Estimates for ideal, clean interfaces

{"compound": "P63/mmc Ta4AlC3(0001) on P63/mmc Tm(0001)", "method": "ML-predicted r2SCAN+rVV10", "work of separation (WoS) [J/m^2]": 3.65}
{"compound": "Cmc21 Cs2S3 (110)/Pmn21 Ag3AsS4 (010)", "method": "ML-predicted r2SCAN+rVV10", "work of separation (WoS) [J/m^2]": 0.37}
{"compound": "Au (111)/Si3N4 (10−10) (α-silicon nitride structure)", "method": "ML-predicted r2SCAN+rVV10", "remark": "this method failed its lab check", "interfacial cleavage energy [J/m^2]": 1.57}
{"compound": "P63mc PbI2 (0001) [4H polytype]/I-42d CuPN2 (100)", "method": "ML-predicted r2SCAN+rVV10", "work of separation (WoS) [J/m^2]": 0.51}
{"compound": "F-43m BeTe (111)B/P63/mmc YSF (0001)", "method": "ML-predicted r2SCAN+rVV10", "work of separation (WoS) [J/m^2]": 0.95}
{"compound": "Fm-3m Ca (111)/Pnma NiSi (011)", "method": "ML-predicted r2SCAN+rVV10", "work of separation (WoS) [J/m^2]": 2.64}
{"compound": "P-3m1 Ta2C (0001)/Fm-3m NdSb (100)", "method": "ML-predicted r2SCAN+rVV10", "work of separation (WoS) [J/m^2]": 2.46}
{"compound": "Fm-3m Rh (110)/I41/a SrZnF4 (001)", "method": "ML-predicted r2SCAN+rVV10", "remark": "this method failed a lab check: work of separation", "work of separation (WoS) [J/m^2]": 0.79}
{"compound": "P4/mmm TiAlN2(110) [rock salt (100)] on Fm-3m Cu(111)", "method": "ML-predicted r2SCAN+rVV10", "work of separation (WoS) [J/m^2]": 1.89}
{"compound": "P-3c1 Mg4Nb2O9 (0001)/P63mc CdSe (0001)A", "method": "ML-predicted r2SCAN+rVV10", "work of separation (WoS) [J/m^2]": 0.75}
{"compound": "I4/mcm Mo2B (001)/P4/nmm HfSiS (001)", "method": "ML-predicted r2SCAN+rVV10", "work of separation (WoS) [J/m^2]": 2.83}
{"compound": "Pm-3m TiIr3 (111)/Fd-3m LaRh2 (111)", "method": "ML-predicted r2SCAN+rVV10", "work of separation (WoS) [J/m^2]": 3.8}
{"compound": "I4/mmm Gd2BiO2 (103)/Pnma CuSbS2 (001)", "method": "ML-predicted r2SCAN+rVV10", "remark": "this method failed a lab check: work of separation", "work of separation (WoS) [J/m^2]": 1.08}
{"compound": "Pm-3m BaSnO3 (110)/Pm-3m TlBr (110)", "method": "ML-predicted r2SCAN+rVV10", "work of separation (WoS) [J/m^2]": 0.95}
{"compound": "Fd-3m PrPt2 (110)/Im-3m W (110)", "method": "ML-predicted r2SCAN+rVV10", "work of separation (WoS) [J/m^2]": 4.08}
{"compound": "Ccce AuSn4(010) on F-43m Li2AgSb(100)", "method": "ML-predicted r2SCAN+rVV10", "remark": "this method failed a lab check: work of separation", "work of separation (WoS) [J/m^2]": 1.07}
{"compound": "Pm-3m AuZn (111)/Pna21 CdP2 (100)", "method": "ML-predicted r2SCAN+rVV10", "remark": "this method failed a lab check: work of separation", "work of separation (WoS) [J/m^2]": 1.23}
{"compound": "P-6m2 WC (11-20)/R-3m Ca2AsI (0001)", "method": "ML-predicted r2SCAN+rVV10", "remark": "this method failed a lab check: work of separation", "work of separation (WoS) [J/m^2]": 0.43}
{"compound": "Fm-3m Co2MnSi (211)/P63/mmc AuSn (0001)", "method": "ML-predicted r2SCAN+rVV10", "work of separation (WoS) [J/m^2]": 2.69}
{"compound": "Pm-3m LaB6 (111)/R-3 CaPdF6 (11-20)", "method": "ML-predicted r2SCAN+rVV10", "remark": "this method failed a lab check: work of separation", "work of separation (WoS) [J/m^2]": 2.43}
{"compound": "P43212 ZnP2 (001)/Pna21 MgSiN2 (010)", "method": "ML-predicted r2SCAN+rVV10", "work of separation (WoS) [J/m^2]": 1.13}
{"compound": "Pm-3m YZn (110)/P6/mmm LaCu2 (10-11)", "method": "ML-predicted r2SCAN+rVV10", "work of separation (WoS) [J/m^2]": 2.05}
{"compound": "P6/mmm YSi2 (10-11)/Pbca ZnAs (010)", "method": "ML-predicted r2SCAN+rVV10", "remark": "this method failed a lab check: work of separation", "work of separation (WoS) [J/m^2]": 1.14}
{"compound": "Fm-3m NaCl (110)/I4mm Pb2ZrTiO6 (110) [perovskite (100)]", "method": "ML-predicted r2SCAN+rVV10", "work of separation (WoS) [J/m^2]": 0.85}